# Learned estimates of DFT results for materials that may not exist

crystal	space group	system	theory	surface energy [J/m²]
orthorhombic Th₈Si₇Sn	#63	(101) surface	ML-r2SCAN meta-GGA	1.14
orthorhombic Zr₂SiN₄	#70	(011) surface	ML-r2SCAN meta-GGA	1.63